OsW₃(101) [Pmma, No. 51] | ML-r2SCAN | workfunction: 4.50 eV
Au3Lu on amorphous SiO2 | ML-r2SCAN (remark: a learned potential made the glass) | unrelaxed W_sep: 0.76 J/m^2
amorphous Al–Sr–O (23 at.% Al, 21.2 at.% Sr and 55.8 at.% O) | ML-HSE06 (remark: a learned potential made the glass) | predicted gap with tail states: 4.66 eV
monolayer α-In2Se3 (tetrahedral In down) on Ru(10-11) | ML-r²SCAN+rVV10 with HSE06 band edges (remark: this method failed a lab check) | Schottky barrier height for electrons: 0.25 eV
Pd₈Au₂Al(310) [C2/m, No. 12] | ML-r2SCAN | specific surface energy: 1.48 J/m^2
SrCo8Pb3F24 [P21/c] | ML-r²SCAN+U | bulk modulus K: 71 GPa
TaAl₃ in contact with SiGe(110) | ML-r²SCAN with HSE06 band edges (remark: this method failed a lab check) | Schottky barrier height for electrons: 0.61 eV
IrCuInSb [Pmn2₁, No. 31] | ML-r2SCAN | ΔHf: -0.15 eV/atom
GaSeBr [P2₁/c, No. 14] | ML-r²SCAN+rVV10 | hole effective mass: 1.84 m_e
RaSc₂(SeO₃)₄ [P-1, No. 2] | ML-HSE06 | predicted band gap: 5.69 eV
In0.375Al0.125Ga0.5As0.375Sb0.625/In0.1875Al0.8125As0.4375Sb0.5625 on GaSb(001) | ML-HSE06+SOC (remark: this method failed a lab check) | valence band lineup (first layer measured from the second layer): 0.33 eV
SiO₂ [C2/c, No. 15], substitutional Al on the Si site (AlSi) | ML-HSE06 (remark: further charges may be stable) | acceptor ionization energy (0/-): 1.36 eV
VCuSi2 [Pmma] | ML-r2SCAN | ΔHf: -0.25 eV/atom
amorphous Si–B–Zn–O (22.5 at.% Si, 9.5 at.% B, 4.4 at.% Zn and 63.6 at.% O) | ML-r²SCAN+rVV10 (remark: a learned potential made the glass) | density: 2.37 g/cm^3
Th₃SeS₂ [I4/mmm, No. 139] | ML-vdW-DF3-opt2 | ΔHf: -1.80 eV/atom
As₀.₈Rh₀.₂O₂.₃/GaN insulator-semiconductor interface | ML-r²SCAN with hybrid band edges (remark: a learned potential made the glass; this method failed a lab check) | conduction band offset (insulator relative to the semiconductor): 1.26 eV
Tm₂Hf₄O₁₁ [C2/c, No. 15] | ML-r2SCAN | electron effective mass: 2.26 m_e
Ba₂ReTe₆Rh [R-3m, No. 166] | ML-HSE06 | predicted band gap: 0.00 eV
C₅H₅NO₃SZn [P2₁/c, No. 14], N_Zn + Zn_N antisite pair, charge: 0 | ML-r2SCAN | swap energy ΔE_swap for two nearby atoms: 3.00 eV
Ni₃CuTi₄(001) [P4/mmm, No. 123] | an ML model of the study of adsorption in HSE06+D4 (starting from r²SCAN's structures) | H adsorption energy (HSE06+D4): -0.96 eV
La(001) on a Ca-terminated CaZrO₃(010) substrate | ML-r²SCAN+rVV10 (remark: this method failed a lab check) | reversible work per unit area to separate the interface into two free surfaces: 1.35 J/m^2
In0.75Ga0.25As/Al0.125Ga0.875Sb on GaSb(110) | ML-HSE06+SOC (remark: this method failed a lab check) | conduction band lineup (second layer measured from the first layer): 1.10 eV
Al₂O₃(100) (C2/m)/SrSnO₃(010) (Pnma) stack | ML-r²SCAN+rVV10 (remark: this method failed a lab check) | work per unit area to separate the interface into two free surfaces: 2.15 J/m^2
YRuSbO₆(10-12) [P-31c, No. 163], from the bulk band edges | ML-r2SCAN | ionization potential: 5.52 eV
amorphous FeMoB (atomic ratio Fe:Mo:B = 80:4:16) | ML-r2SCAN (remark: a learned potential made the glass) | density: 7.57 g/cm^3
Sm5Bi3 [P2/m] | ML-r2SCAN | unscreened plasma frequency: 2.14 eV
RbGaPH(11-20) [P3m1, No. 156] | ML-r²SCAN+rVV10 | specific surface energy: 0.55 J/m^2
Ca₅MgTe₆(001) [C2/m, No. 12] | ML-r2SCAN | ionization potential: 5.01 eV
amorphous FeHfSi (atomic ratio Fe:Hf:Si = 63:27:10) | ML-r2SCAN (remark: a learned potential made the glass) | density: 10.02 g/cm^3
Zn₄GaSn₂Au [P-6m2, No. 187] | ML-r2SCAN | predicted band gap: 0.00 eV
Sc₅Pb₃ in contact with InAlP₂(001) | ML-r2SCAN | γ_int: -0.93 J/m^2
AgAuSe [I4mm, No. 107], interstitial Au diffusion, path: the easiest | ML-r²SCAN+rVV10 on a learned potential's paths | activation barrier for hopping: 0.18 eV